HfNiSn (space group F-43m), Cr on Sn's site, in the growth that favours it most by ML-r2SCAN with HSE06 band edges (remark: further charges may be stable) -> formation energy with Fermi level in mid gap 1.9 eV
MgSn2O5 (space group Pbam, #55), H_i, at the defect's most favorable μ limit by ML-r2SCAN with HSE06 band edges (remark: further charges may be stable) -> formation energy with Fermi level in mid gap -0.5 eV
Ag2CdGeTeSe3 (space group Cm, #8), V_Te, at the defect's most favorable μ limit by ML-r2SCAN+rVV10 with HSE06 band edges (remark: further charges may be stable) -> formation energy with Fermi level in mid gap 1.5 eV
SnO2 (space group P42/mnm, #136), H_i by an ML model of the study of a defect (r2SCAN, against HSE06's band edges) (remark: further charges may be stable) -> defect's formation energy in mid-gap, under the growth that favours it -0.5 eV
ordered CdSe0.2S0.8 (space group R3m, #160), I_Se, at the defect's most favorable μ limit by ML-r2SCAN+rVV10 with HSE06 band edges (remark: further charges may be stable) -> formation energy with Fermi level in mid gap 0.2 eV
Ba2AsAt (space group R-3m, #166), H_i by an ML model of the study of a defect (r2SCAN+rVV10, against HSE06's band edges) (remark: further charges may be stable) -> defect's formation energy in mid-gap, under the growth that favours it 1.0 eV
C3H10CuO8 (space group P-1, #2), V_Cu, at the defect's most favorable μ limit by ML-r2SCAN with HSE06 band edges (remark: further charges may be stable) -> formation energy with Fermi level in mid gap 1.5 eV
Mg2HfO4 (space group Imma, #74), H_i, at the defect's most favorable μ limit by ML-r2SCAN with HSE06 band edges (remark: further charges may be stable) -> formation energy with Fermi level in mid gap 0.9 eV
BaAl4O7 (space group C2/c), Mg on Al's site, in the growth that favours it most by ML-r2SCAN with HSE06 band edges (remark: further charges may be stable) -> formation energy with Fermi level in mid gap 0.5 eV
BaZrO3 (space group Pm-3m), Pt on Zr's site, in the growth that favours it most by ML-r2SCAN with HSE06 band edges (remark: further charges may be stable) -> formation energy with Fermi level in mid gap 0.9 eV
RbSn2(PO4)3 (space group R-3), Al on Sn's site, in the growth that favours it most by ML-r2SCAN with HSE06 band edges (remark: further charges may be stable) -> formation energy with Fermi level in mid gap 0.5 eV
KAg2GaF6 (space group P21/c, #14), Sr_Ag, at the defect's most favorable μ limit by ML-r2SCAN with HSE06 band edges (remark: further charges may be stable) -> formation energy with Fermi level in mid gap 0.9 eV
BaAg2GeS4 (space group P3121), Ag vacancy, in the growth that favours it most by ML-r2SCAN with HSE06 band edges (remark: further charges may be stable) -> formation energy with Fermi level in mid gap -0.1 eV
Al2Se3 (space group Pbcn, #60), Sb_Se, at the defect's most favorable μ limit by ML-r2SCAN with HSE06 band edges (remark: further charges may be stable) -> formation energy with Fermi level in mid gap 1.4 eV
Cu4GeAs8 (space group I41/a, #88), Al_As, at the defect's most favorable μ limit by ML-r2SCAN with HSE06 band edges (remark: further charges may be stable) -> formation energy with Fermi level in mid gap 1.5 eV
K4Ag4BrF15 (space group Cm, #8), Ca_K, at the defect's most favorable μ limit by ML-r2SCAN with HSE06 band edges (remark: further charges may be stable) -> formation energy with Fermi level in mid gap 0.4 eV
Li2O (space group P43212, #96), V_Li, at the defect's most favorable μ limit by ML-r2SCAN with HSE06 band edges (remark: further charges may be stable) -> formation energy with Fermi level in mid gap -0.7 eV
CoNbO4 (space group I41md, #109), V_Nb, at the defect's most favorable μ limit by ML-r2SCAN with HSE06 band edges (remark: further charges may be stable) -> formation energy with Fermi level in mid gap 5.0 eV
BaNiO2 (space group Cmcm), N on O's site, in the growth that favours it most by ML-r2SCAN with HSE06 band edges (remark: further charges may be stable) -> formation energy with Fermi level in mid gap 1.8 eV
Sc2GeO4 (space group Fd-3m, #227), O_Ge, at the defect's most favorable μ limit by ML-r2SCAN+rVV10 with HSE06 band edges (remark: further charges may be stable) -> formation energy with Fermi level in mid gap 1.6 eV
AgGeSbO5 (space group C2/c, #15), N_O, at the defect's most favorable μ limit by ML-r2SCAN with HSE06 band edges (remark: further charges may be stable) -> formation energy with Fermi level in mid gap 3.7 eV
ordered CdTe0.75Se0.25 (space group Pmm2, #25), Sb_Te by an ML model of the study of a defect (r2SCAN+rVV10, against HSE06's band edges, with one trapped carrier's self-interaction removed) (remark: further charges may be stable) -> defect's formation energy in mid-gap, under the growth that favours it 0.8 eV
BaYAgTe3 (space group C2/m, #12), Ca_Y, at the defect's most favorable μ limit by ML-r2SCAN+rVV10 with HSE06 band edges (remark: further charges may be stable) -> formation energy with Fermi level in mid gap 0.1 eV
Cu2ZnSnO4 (space group Pbcn), interstitial Cu, in the growth that favours it most by ML-r2SCAN with HSE06 band edges (remark: further charges may be stable) -> formation energy with Fermi level in mid gap 1.4 eV